Calculated results with some random noise added

monoclinic HfO2 (P21/c, monoclinic), La_Hf–Al_Hf pair by approximate HSE06 => Eb for n-type limit, EF = Ec (energy released on pairing) 0.42 eV